Approximate values from a learned model for materials that may not exist (not calculations)

When the (110) surface of CuP₂PdV (No. 115) is calculated with ML-r²SCAN+rVV10, the E_surf is 1.2 J m⁻². When the (001) surface of C4H10CaN2O10 (P-1) is calculated with ML-r²SCAN+rVV10, the E_surf is 0.3 J m⁻².